Predictions of a model fitted to DFT for materials that may not exist (not simulated directly).

Compound  Space group  Case  Functional  Remark  Result
PdCoO2 contact to Si (001)  -  -  ML-r2SCAN with HSE06 band edges  this method failed a lab check  electron injection barrier 0.3 eV
La2Ta2Nb2Fe9Ni9  Amm2  -  ML-HSE  -  predicted band-gap energy 0.0 eV
Fe3InGeSe2  R-3m  -  ML-HSE  -  predicted band-gap energy 0.0 eV
Cs3K(SeO3)2  Cc  at 300 K  ML-r²SCAN  -  phonon thermal conductivity of the isotopically pure crystal 0.5 W m⁻¹ K⁻¹
Tb8Hf9Sn3Ge3O42(10-2) slab  P2_1/c  from the bulk band edges  ML-r²SCAN  4f levels left out  valence band maximum below the vacuum level 6.9 eV
KVH2Cl8  P-1  -  ML-HSE  -  predicted band-gap energy 1.9 eV
AuMg  P63/mmc  -  ML-r²SCAN  -  αV/3 at 300 K 17 10⁻⁶/K
Na4InIr3S8  R-3m  -  ML-r2SCAN+rVV10  -  directionally averaged lattice thermal conductivity κl at 300 K for a monoisotopic composition (Peierls–Boltzmann equation, r2SCAN) 6 W m⁻¹ K⁻¹
Ir  Fm-3m  dilute limit of In doping  ML-r²SCAN  -  enthalpy of solution from the pure element 0.5 eV
Ta2AsSn  Fm-3m  -  ML-r²SCAN  -  electron-phonon resistivity at 300 K 32 μΩ-cm
1L-WSi2N4 on a Ru (10-10) electrode  -  -  ML-r2SCAN+rVV10  -  Wad (unrelaxed) 0.6 J/m²
scandium aluminum oxide (Sc5AlO5)  C2/m  -  ML-r2SCAN, quasi-harmonic to first order  -  direction-averaged linear expansion coefficient αL(300 K) computed with the r2SCAN functional 9 10⁻⁶/K